Estimates, from a fitted model

# ML-estimated static dielectric constant; ML-estimated energy of formation [eV/atom]; ML-estimated band gap [electronvolts]
Pr2Mg5MnMo6O22 = 13.4, -2.6, 1.4
orthorhombic TbTmO3 (Pnma, no. 62) = 20.6, -3.9, 5.6
HgW3O7 = 20.6, -1.8, 1.4
Rb3In4Co3Se3S21 = 9.1, -0.63, 1.8
PbTi0.53Hf0.47O3 = 396, -2.6, 3.5
Ba2Sn2.8Ti0.2O8 = 17.4, -2.5, 3.8
Fe0.32Cr1.68O3 = 15.0, -2.3, 2.1
BiNbCu0.007V0.0056Ti0.0004O4.022 = 52, -2.2, 3.0
Co(ClO4)2 = 5.1, -0.34, 4.3
Sr3LaP3O12 = 10.1, -3.3, 7.3
Cr3BiB4O12 = 11.7, -2.4, 2.8
Sc0.99Fe0.01HO2 = 14.2, -2.9, 5.0
Ag6Sb4S9 = 27.7, -0.22, 1.8
Ni2MoO4 = 10.7, -1.6, 1.9
La2HfMgO6 = 24.9, -3.7, 5.4
AgTa0.9P0.1O3 = 203, -2.2, 3.2
NdYO3 = 21.9, -3.8, 5.4
Ca2TiGeO6 = 49.3, -3.0, 3.3
Na1.32Ag0.68MoO4 = 8.6, -1.8, 3.4
Na0.3Li2.7TaB0.076O4.115 = 16.0, -2.7, 4.8
Mg4B6O13 = 6.5, -2.9, 7.9
Ca3Pr2B4O12 = 12.2, -3.3, 6.1
Li3Sb0.7P0.3B0.059O4.089 = 9.4, -2.3, 5.0
Cs3K4Fe7O14 = 11.7, -1.8, 2.9
CoBiAsO5 = 13.2, -1.4, 2.8
SnAgS3C = 17.3, -0.14, 2.0
Bi2O0.6S2.4 = 141, -0.52, 0.9
Ba9Mg3Si2Pt3O22 = 11.9, -2.7, 2.8
NdIS = 11.5, -2.1, 3.1
CsZnF3 = 8.3, -2.9, 7.7
Cs3Au2Br9 = 8.0, -1.0, 1.7
Ca3P1.94As0.06O8 = 12.1, -3.2, 7.0